# Machine-learning estimates for possibly hypothetical materials (not calculations)

Calculations on rhombohedral Sr₃KSbO₆ in No. 167 with ML-r2SCAN meta-GGA yield a rigidity modulus of 52 GPa. Calculations on Al_Si in tetragonal SiS₂ in No. 122 with ML-DD-RSH-CAM (remark: further charges may be stable) yield an ε(0/+1) − E_v of 0.53 eV. With ML-r2SCAN meta-GGA, we obtain for monoclinic Pt₄TaSc in No. 12 a rigidity modulus of 77 GPa. With ML-r2SCAN with HSE06 band edges, we obtain for Co_Zn in orthorhombic Zn₂BaSi₂O₇ in No. 63 (at the allowed chemical potentials that minimize its formation energy) (remark: further charges may be stable) a defect formation energy with E_F halfway between the VBM and CBM of 0.24 eV.